Machine-learning estimates, not calculations

| Formula | Functional | Remark | Work of separation [J/m²] |
|---|---|---|---|
| Nb$_{5}$Si$_{3}$(100) [I4/mcm]/Ru(10$\bar{1}$1) [P6$_{3}$/mmc] | ML-r2SCAN+rVV10 | - | 5.3 |
| K(110) on top of TiSi$_{2}$(001) (C49 type) | ML-r2SCAN+rVV10 | this method has passed no lab check, and failed one on pairs that react | 0.8 |
| PtSb(10$\bar{1}$1) [P6$_{3}$/mmc]/VB$_{2}$(10$\bar{1}$2) [P6/mmm] | ML-r2SCAN+rVV10 | - | 3.1 |
| Pnma PdGe(111) on Fd-3m MgCu2(110) | ML-r2SCAN+rVV10 | - | 2.7 |